Estimated by a model fitted to DFT

Compound & Method & Remark & Work of separation [J/m²] \\
\hline
Ta-terminated Ta2B(001) (CuAl2 type) with a Hf(0001) overlayer & surrogate r2SCAN+rVV10 & this method has passed no lab check, and failed one on pairs that react & 4.14 \\
Pnma Ru2Si(010) on F-43m InAs(110) & surrogate r2SCAN+rVV10 & this method failed a lab check: work of separation & 2.28 \\